# Approximate values from a learned model for materials that may not exist

With ML-r2SCAN meta-GGA, we obtain for Mg5Ag6Ni [I-4, no. 82] an ωp of 6.07 eV.
Calculations on amorphous AlSiTiOx (Al:Si:Ti = 68:22:10) with an ML model of a learned potential yield a ρ of 2.82 g/cc.
Calculations on amorphous Mg-Lu-O-N (cation ratio Mg:Lu = 63:37, N/(N+O) = 0.19) with ML-r²SCAN+rVV10 (remark: a learned potential made the glass) yield an E_form of -2.77 eV per atom.
Calculations on amorphous La50As47Y3 oxide with an ML model of a learned potential yield a ρ of 5.13 g/cc.
Calculations on a TmIn3(110) contact to orthorhombic SrZrO3(010) with ML-r²SCAN+rVV10 with HSE06 band edges (remark: this method failed a lab check; 4f levels left out) yield a Schottky barrier to the conduction band of 0.77 eV.
With ML-r²SCAN with HSE06 band edges, we obtain for interstitial Sr in SrGa2P2 [P63/mmc] (in the growth that favours it most) (remark: further charges may be stable) a ΔHf (EF = E_VBM + Eg/2) of 4.39 eV.
With ML-HSE06 hybrid DFT, we obtain for the (211) surface of CaFe7W3O16 [Im-3m, no. 229] (from the bulk band edges) an ionization potential of 5.01 eV.
With ML-HSE06 hybrid DFT, we obtain for tetragonal Ru2Ge3 an estimated bandgap energy of 0.90 eV.
Calculations on the In0.5Al0.5As0.9375P0.0625/Si1−xGex (x = 0.75) heterojunction on a (001) Si0.09375Ge0.90625 substrate with ML-HSE06 + SOC (remark: this method failed a lab check) yield a valence band offset (first layer relative to the second layer) of -0.52 eV.
Calculations on the (210) surface of RuPd2 [Pnma] with ML-r2SCAN meta-GGA yield a work function φ of 5.04 eV.
With ML-r²SCAN+rVV10, we obtain for the (102) surface of Ca3Sb2 [P4_2/nmc, no. 137] an ionization potential of 3.85 eV.
Calculations on monolayer BiOCl on RuO2(110) with ML-r²SCAN+rVV10 with HSE06 band edges (remark: this method failed a lab check) yield a Schottky barrier to the conduction band of 0.52 eV.
With ML-r2SCAN meta-GGA, we obtain for the interface between Ru3Si and a-SiO2 (remark: a learned potential made the glass; this method failed a lab check) a Φm,eff of 4.46 eV.
Calculations on Ga3SbS3 [R3m] with ML-r²SCAN+rVV10 yield a bulk modulus B of 47.8 GPa.
Calculations on Cs12Ta2VSbO16 [P-4m2, no. 115] with ML-HSE06 hybrid DFT yield a high-frequency dielectric constant ε∞ of 2.82.
Calculations on the (010) surface of Ba5Al2Cl6 [Pbam, no. 55] (from the bulk band edges) with ML-HSE06 hybrid DFT yield an ionization potential of 2.45 eV.
With ML-HSE06 hybrid DFT, we obtain for MgNi2As2 [C2/m, no. 12] an estimated bandgap energy of 0.00 eV.
Calculations on Tl(0001) on TiB(210) (FeB structure) with ML-r²SCAN+rVV10 (remark: this method failed a lab check) yield an ideal work of separation of 1.63 J/m^2.
With ML-r²SCAN with HSE06 band edges, we obtain for Mo replacing vanadium in LaVO4 [I4_1/amd, no. 141] (remark: further charges may be stable) a (+1/0) charge transition level above the VBM of 3.74 eV.
Calculations on monoclinic SrNb2O6 with ML-r²SCANh yield a high-frequency dielectric constant ε∞ of 4.50.
With ML-r2SCAN meta-GGA, we obtain for the (12-31) surface of Hf6RhSiSb [P-6, no. 174] a specific surface energy of 1.93 J/m^2.
Calculations on O vacancy (V_O) diffusion in ScGaO3 [Pnma, no. 62] (ion charge: -2, path: the easiest) with ML-HSE06 on a learned potential's paths yield a migration energy of 0.61 eV.
Calculations on CsCr2ICl2 [P21/m] with ML-r²SCAN and r²SCAN+rVV10 yield a high-frequency dielectric constant ε∞ of 4.22.
Calculations on Bi2GeS5 [P-1, no. 2] with ML-r²SCAN+rVV10 yield a me* of 0.49 m_0.
Calculations on Na2Si2O5 [Cmcm, no. 63] with ML-r2SCAN meta-GGA yield a hole effective mass mp* of 6.1 m_0.
Calculations on a film of V3B2 on N-terminated diamond(111) with ML-r²SCAN with HSE06 band edges (remark: this method failed a lab check) yield a Schottky barrier to the conduction band of 1.94 eV.
Calculations on the VS2/monolayer ZrS3 junction with ML-r²SCAN+rVV10 with HSE06 band edges (remark: this method failed a lab check) yield a Schottky barrier to the conduction band of 0.95 eV.
With an ML model of an optimally tuned hybrid with spin-orbit coupling, we obtain for MgLaRhTiO6 [Ibca, no. 73] an estimated bandgap energy of 2.91 eV.
With ML-HSE06 hybrid DFT, we obtain for a vacancy on the Se sublattice in BeCaTeSe [R3m, no. 160] (remark: further charges may be stable) a (0/-1) charge transition level above the VBM of 2.36 eV.
With an ML model of a dielectric-dependent hybrid + SOC, we obtain for the K0.5Na0.5Ta0.75Nb0.25O3/LiTaO3 heterojunction on a (001) PbTiO3 substrate (remark: this method failed a lab check) a conduction band offset (second layer relative to the first layer) of 1.03 eV.
With ML-r2SCAN meta-GGA, we obtain for the (211) surface of KBiS2 [Pna2_1, no. 33] an ionization potential of 4.59 eV.
Calculations on Al2Co10Hg5Rh3 [P4/mmm, no. 123] with ML-r²SCAN+rVV10 yield a bulk modulus B of 134 GPa.